{"formula": "Cu3BiP4", "sg": "I-42m", "xc": "ML-DFT-HSE06", "predicted band gap [eV]": 0.0}